Properties predicted by machine learning (not calculations).

formula	symmetry	functional	estimated band gap [eV]
Y2Pt12Ga7	P-6	ML-r²SCAN	0.00